# Estimates from a network trained on simulations for materials that may not exist

ML-r²SCAN gives MgPd6Pt (space group Fm-3m) a bulk modulus of 176 GPa.
ML-r²SCAN+rVV10 gives Cu2Sn3Te5S3 (space group P63/mmc) a bulk modulus of 39.1 GPa.
ML-r²SCAN+rVV10 gives Mg3 Se12 Sr6 Y2 (space group C2) a bulk modulus of 50.6 GPa.
ML-r²SCAN predicts that Ge1 Na2 S3 (space group Imm2) has a bulk modulus of 27.1 GPa.
ML-r²SCAN predicts that Ca4Au3Cu (space group Pmm2) has a bulk modulus of 49.0 GPa.
ML-r²SCAN+rVV10 predicts that Au1 Bi3 Ca1 La1 Sb1 Se9 (space group Cmcm) has a bulk modulus of 54 GPa.
ML-r²SCAN predicts that Cu3 Ni1 Rh1 Se8 Sn1 (space group C2/m) has a bulk modulus of 71 GPa.
ML-r²SCAN+rVV10 predicts that Y2CoCuGe2 (space group I-42d) has a bulk modulus of 96 GPa.
ML-r²SCAN predicts that F24 Li1 Mg6 Tl8 Y1 (space group P1) has a bulk modulus of 53 GPa.
ML-GGA-PBEsol predicts that Mo1 Nb8 Ti2 (space group C2/m) has a bulk modulus of 172 GPa.
ML-r²SCAN predicts that Ge2 Hf1 Ni1 O6 (space group P2₁/c) has a bulk modulus of 123 GPa.
ML-r²SCAN gives Bi1 Ir2 Tm3 (space group P3̄m1) a bulk modulus of 107 GPa.
ML-r²SCAN gives Pd2 Rh2 Ti1 Zn2 Zr1 (space group C2/m) a bulk modulus of 176 GPa.
ML-r²SCAN predicts that Pd1 Sc2 Si3 (space group P6₃/mmc) has a bulk modulus of 123 GPa.
ML-r²SCAN gives Bi1 Pt2 Yb1 (space group P6₃/mmc) a bulk modulus of 115 GPa.
ML-r²SCAN predicts that Li1 Mg1 S2 (space group R3̄m) has a bulk modulus of 53 GPa.
ML-r²SCAN+rVV10 gives Br1 Te1 Tm1 (space group P4/nmm) a bulk modulus of 37.3 GPa.
ML-r²SCAN gives Mg2 Mo1 Ru2 (space group I4/mmm) a bulk modulus of 119 GPa.
ML-r²SCAN gives C8 Cu1 Hf2 Ti1 (space group P2/m) a bulk modulus of 190 GPa.
ML-r²SCAN gives Hf1 O24 Sn6 Sr8 Ti1 (space group P6̄c2) a bulk modulus of 139 GPa.
ML-r²SCAN predicts that Ge2 Ir1 Li2 Pt2 Rh1 Zn2 (space group P4/nmm) has a bulk modulus of 157 GPa.
ML-r²SCAN+rVV10 predicts that TlAlP2 (space group I-42d) has a bulk modulus of 75 GPa.
ML-GGA-PBEsol predicts that C3 Cr1 Ga3 (space group R3m) has a bulk modulus of 148 GPa.
ML-r²SCAN+rVV10 predicts that Ca1 Te4 Y2 (space group Fd3̄m) has a bulk modulus of 41.2 GPa.